Values estimated by a neural network for possibly hypothetical materials (not calculations):

Within ML-r2SCAN, CaPt3S8 (space group P42/m) is found to have a hydrostatic bulk modulus of 55 GPa.